# Surrogate-model predictions

[ML-r2SCAN meta-GGA] BaO in No. 5, temperature: 300: κL (avg., isotopically pure, 300 K, r2SCAN-BTE) = 2.49 W/(m K)
[ML-r2SCAN meta-GGA] HfZr₂Cd₃S₃O₆ in No. 14, temperature: 300 K: κL (isotopically pure) = 2.67 W/(m K)
[ML-r2SCAN meta-GGA] KRbTl₂Sb₂F₁₀ in No. 15, temperature: 300 K: κL (isotopically pure) = 0.45 W/(m K)
[ML-r2SCAN+U] ZrCrSeO₆ in No. 163, temperature: 300 K: κL (isotopically pure) = 9.8 W/(m K)